Estimated by a model fitted to DFT

2H-molybdenum(IV) sulfide (P63/mmc, No. 194), Sr–P defect pair (Sr_Mo–P_S) | ML-predicted HSE06 | binding energy of the complex (positive means attraction) for neutral defects: 1.14 eV
GeO2 (germanium oxide) (P3121, No. 152), Fe interstitial migration, α-quartz, q = +1 | surrogate r2SCAN | migration barrier: 0.24 eV